Machine-learning estimates, not calculations

compound	symmetry	case	theory	migration barrier [eV]
polar orthorhombic HfO2	-	migration of the indium interstitial, q=+3	ML-estimated HSE06	2.29
ordered ferroelectric ZrHfO4	-	migration of the selenium interstitial, q=0	ML-predicted r²SCAN	0.93
4H-SiC	-	migration of the calcium interstitial, q=+2	estimated r²SCAN	2.38
wurtzite ZnO	-	diffusion of oxygen-site gallium via oxygen vacancies, q=+1	surrogate r²SCAN	2.22
garnet Al5Y3O12	-	migration of the arsenic interstitial, q=-1	ML-predicted r²SCAN	0.71
zinc-blende CdTe	-	migration of the platinum interstitial, q=+2	surrogate r²SCAN	0.83
α-quartz GeO2	-	migration of the boron interstitial, q=-1	ML-estimated r²SCAN	2.19
zinc-blende ZnTe	-	migration of the ruthenium interstitial, q=+1	estimated HSE06	0.55
Sc2O3	Ia-3	Br migration by the interstitial mechanism, bixbyite, charge -1	ML-estimated HSE06	1.69
InGaZnO4	P2/m	Ta migration by the interstitial mechanism, ordered crystalline, charge +3	ML-r²SCAN	1.1
zinc-blende GaP	-	migration of the tantalum interstitial, q=+3	surrogate r²SCAN	1.69
fluorite-type CaF2	-	migration of the nickel interstitial, q=+1	estimated r²SCAN	1.81
zircon-type ZrSiO4	-	diffusion of oxygen-site sulfur via oxygen vacancies, q=0	surrogate r²SCAN	3.9
fcc Pt	-	diffusion of platinum-site fluorine via platinum vacancies	ML-estimated r²SCAN	0.72
orthorhombic NiSi	-	diffusion of nickel-site oxygen via nickel vacancies	ML-predicted r²SCAN	1.96
zinc-blende GaSb	-	diffusion of gallium-site nickel via gallium vacancies, q=+1	ML-predicted r²SCAN	1.37
θ-Al2O3	-	migration of the lutetium interstitial, q=+3	estimated r²SCAN	1.68
wurtzite GaN	-	migration of the hydrogen interstitial, q=-1	surrogate r²SCAN	1.57
zinc-blende BN	-	migration of the platinum interstitial, q=+1	ML-estimated HSE06	1.41
zinc-blende InP	-	migration of the nitrogen interstitial, q=-1	ML-predicted r²SCAN	1.55
Y2O3	Ia-3	Bi migration by the interstitial mechanism, bixbyite, charge -1	ML-predicted HSE06	1.27
orthorhombic YF3	-	diffusion of fluorine-site nitrogen via fluorine vacancies, q=-1	estimated r²SCAN	0.88
bulk 2H-MoS2	-	migration of the hydrogen interstitial, q=+1	ML-predicted HSE06	0.63
rhombohedral AlLaO3	-	migration of the indium interstitial, q=+3	ML-predicted r²SCAN	1.27